Approximate values from a learned model for materials that may not exist.

[an ML model of a dielectric-dependent hybrid + spin-orbit coupling] BiGaO3/NaSbO3 heterostructure, strained to Na0.5Ag0.5SbO3 (001) (remark: this method failed a lab check): hole barrier from BiGaO3 into NaSbO3 = 1.8 eV
[an ML model of a dielectric-dependent hybrid + spin-orbit coupling] LaGaO3/LaIn0.25Al0.75O3 heterostructure, strained to SrTiO3 (001) (remark: this method failed a lab check): hole barrier from LaGaO3 into LaAl0.75In0.25O3 = 0.0 eV